Neither calculated nor measured, every value below is a machine-learned model's estimate of what the named method would find. Some random noise has been added.

The pair dissociation energy (energy needed to split the neutral pair into isolated neutral defects) obtained with ML-predicted HSE06 for the Hf-on-In substitution immediately neighbouring Mn at an interstitial site in InGaAs2 is about 1.1 eV.
As for Ru occupying one Si site adjacent to one Y atom in place of a host Ge atom in SiGe (F-43m), the binding energy (neutral pair relative to its separate neutral parts, positive if bound) with ML-predicted HSE06 comes out at about 2.3 eV.
Turning to the N-on-Si substitution placed at the amorphous SrO-on-SiGe(001) interface (remark: an idealized interface; a learned potential made the glass), the ML-predicted r2SCAN interfacial segregation energy (energy at the preferred interface site, taking the semiconductor interior as zero) amounts to about -1.64 eV.
We consider the first-neighbour pair formed by Te occupying one O site and an interstitial Ni atom in wurtzite BeO, for which the ML-predicted HSE06 neutral-pair binding energy is 1.0 eV.
Density functional theory with ML-predicted r2SCAN puts the relaxed separation energy per unit area for the Al(111)/rock salt-type HfC(110) junction incorporating 6.0e14 S atoms per square centimetre (remark: not checked against measurements) at 1.9 J/m2.
With ML-predicted HSE06, the defect binding energy (pair and separate parts all uncharged, positive means bound) for a defect pair in hafnon, HfSiO4 with the S-on-O substitution next to As at a site normally held by O is -0.08 eV.
At the ML-predicted r2SCAN+rVV10 level, the relaxed adhesion energy (work per area to split the interface, minimized over which surface keeps the impurity) for Rh(111)/monoclinic tungsten trioxide-type WO3(010) with 9.9 atoms/nm² of F between film and substrate (remark: this method failed a lab check: a work of adhesion's change between two substrates) is about 0.5 J/m2.
Based on ML-predicted r2SCAN, the bulk-to-interface segregation energy for one B atom in an interstitial position located at the Si(110)/ScRh3 (relaxed from COD 2310176) boundary (remark: an idealized interface) is estimated at about -3.56 eV.
Checked the ML-predicted r2SCAN work of separation after relaxation for the Cu(111)-on-Sc-ended aluminium diboride-type ScB2(0001) interface carrying 0.14 ML of N (remark: not checked against measurements) and got 2.9 J/m².
The ML-predicted HSE06 prediction for the defect binding energy (pair and separate parts all uncharged, positive means bound) of the first-neighbour pair formed by an interstitial S atom and a single Pt atom replacing Ge in SiGe (F-43m) is about 0.38 eV.
For the pair binding energy (neutral charge states, negative if unbound) for the 1NN complex of interstitial Ru with Cl at an interstitial site in germanium, the ML-predicted HSE06 value is about 0.87 eV.
Checked the ML-predicted r2SCAN segregation energy (final minus initial energy as the dopant leaves the semiconductor interior for the best interface site) for interstitial Mn at the LaB6 (relaxed from COD 2104747)/Si(111) interface (remark: an idealized interface) and got about -1.2 eV.
The ML-predicted r2SCAN number for the interfacial work of separation of the Pt(001)-on-monoclinic tungsten trioxide-type WO3(010) interface carrying 9.0 atoms/nm² of C (remark: not checked against measurements) is 0.2 J/m2.
Result for tetragonal SrTiO3 containing Ge occupying one Ti site and C at a site normally held by O as nearest neighbours, ML-predicted HSE06 level, binding energy (separated minus paired, all defects neutral): about 0.2 eV.
Property: defect-pair binding energy; system: a defect pair in hexagonal La2O3 with N at an interstitial site next to the Y-on-La substitution (remark: all defects neutral); ML-predicted HSE06 value: 0.95 eV.
